| formula | space group | theory | shear modulus of elasticity [GPa] |
|---|---|---|---|
| Sc6Sb2P3S | C2/m | ML-r2SCAN | 59 |